Surrogate-model predictions

formula & symmetry & system & method & remark & result \\
\hline
3C-SiC & F-43m & 1NN complex of a single Pd atom replacing C with Zn at a site normally held by C & ML-predicted HSE06 & - & fixed-charge binding energy (q = -1) 1.36 eV \\
α-quartz SiO2 & P3221 & first-neighbour pair formed by the Li_Si substitutional defect and one As atom in place of a host Si atom & surrogate HSE06 & - & complex binding energy, As_Si(+1) + Li_Si(-1) → As_Si–Li_Si(0) 2.07 eV \\
wurtzite GaN & - & F replacing a N atom next to La on the Ga site & ML-predicted HSE06 & shallow levels aren't counted & distance of the +2/0 level below the conduction band 0.7 eV \\
θ-Al2O3 & - & Ca on the Al sublattice as a nearest neighbour of a single O vacancy & estimated HSE06 & shallow levels aren't counted & +1/-1 thermodynamic level (from VBM) 4.06 eV \\
monoclinic HfO2 & P21/c & lutetium replacing a hafnium atom next to a nitrogen interstitial & ML-predicted HSE06 & shallow levels aren't counted & 0/-1 level, VBM-referenced 2.83 eV \\
NiSi2 & - & vacancy-mediated Ru_Si (V_Si partner), fluorite-type & ML-predicted r2SCAN & - & hopping barrier for long-range diffusion 2.14 eV \\
quartz-type GeO2 & - & Mn in interstitial configuration with charge +1 & estimated r2SCAN & - & long-range migration barrier 0.33 eV \\
AlAs & F-43m & interstitial P diffusion, zinc-blende, charge -1 & ML-r2SCAN & - & energy barrier for diffusion (excluding formation) 0.93 eV \\